GaRhPt (space group Imma, orthorhombic) by ML-r2SCAN → transverse sound velocity 2.36 km/s